Crystal	Space group	Method	Fermi velocity v$_F$ (rms) [×10⁵ m/s]
VPd	#129	ML-r2SCAN	3.27
TiTa$_2$W$_5$In	#129	ML-r2SCAN	4.11